These notes report only estimates from a machine-learned model of what the named methods would give, not calculations or measurements. Some random noise has been added.

Within the surrogate HSE06 approximation, the binding energy (cost of moving the two defects far apart, all species neutral) for SiGe with C substituting for Si sitting right next to a single Ca atom replacing Si takes the value 0.1 eV.
The surrogate HSE06 data give the association energy (energy released on pairing, with all species neutral) for a pair of adjacent defects in SiGe comprising a single Al interstitial and Sc on the Ge sublattice as 3.8 eV.
According to surrogate HSE06, the binding energy (drop in energy from two distant neutral defects to one neutral pair) for SiGe (F-43m) with the H interstitial sitting right next to H on the Ge sublattice equals 2.22 eV.
As for the Zn(0001)/CrB-type TaB(111) interface after the addition of C impurities at 8.6e14 cm⁻² (remark: this method has passed no lab check, and failed one on pairs that react), the relaxed adhesion energy (work per area to split the interface, minimized over which surface keeps the impurity) with surrogate r2SCAN+rVV10 comes out at 1.2 J/m².
Entry for Co(0001) in contact with zircon-type ScPO4(100) across an interface containing Cl impurities at 6.6e14 cm⁻² (remark: not checked against measurements): surrogate r2SCAN relaxed separation work = 0.0 J/m².
Method: surrogate HSE06; property: defect-pair binding energy (all species neutral, positive for attraction); structure: interstitial Ti directly beside the Mn_i defect in zinc-blende GaP; value: about 1.52 eV.
The surrogate r2SCAN dopant segregation energy (best interface site relative to the semiconductor interior, negative if the interface is preferred) for Sb on a host lattice site in the interfacial region of LaGe (relaxed from COD 7222537)/Si(001) (remark: an idealized interface) is -1.3 eV.
With the surrogate r2SCAN functional, the segregation energy (final minus initial energy as the dopant leaves the semiconductor interior for the best interface site) for the Ni2Ge (Co2Si type)/Ge(001) heterointerface hosting an extra Au atom between lattice sites (remark: an idealized interface) works out to -2.7 eV.
Entry for the dopant-decorated vacancy BeV in Si (Fd-3m) with interstitial Al attached: surrogate HSE06 capture energy (drop in energy on adding one neutral interstitial to the neutral cluster) = 5.1 eV.
Surrogate r2SCAN predicts the bulk-to-interface transfer energy (dopant energy at the best interface site minus that in the semiconductor) for interstitial W in the interfacial region of Cr3Si (A15)/Si(110) (remark: an idealized interface) to be -3.25 eV.
